Calculated results with some random noise added

Q: What does approximate hybrid DFT (HSE06) give for the nitrogen–nitrogen complex (N_O–N_O) in monoclinic zirconium dioxide (P21/c, No. 14) (remark: N_O–N_O(+6) may not be converged)?
A: The transition level above valence band (+6/+4) is 0.49 eV.

Task: estimate the approximate hybrid DFT (HSE06) result for the fluorine–yttrium complex (F_O–Y_Hf) in monoclinic hafnia.
Answer: binding energy (positive if they attract) (F_O(+1) + Y_Hf(0) → F_O–Y_Hf(+1)) 0.33 eV

Task: estimate the approximate hybrid DFT (HSE06) result for N on C's site next to interstitial F in 4H-SiC (P63mc).
Answer: binding energy (positive if they attract) (Fermi level at mid-gap) 0.28 eV